A fitted model's guesses for real and hypothetical materials:

Calculations on FNa₂O₄Tc [I4₁/amd, No. 141] with ML-r²SCAN yield a cohesive energy with spin-orbit coupling of 4.61 eV/atom. With ML-HSE, we obtain for Ge₃In₂O₁₂Te [P2, No. 3] a density of 6.33 g/cm³.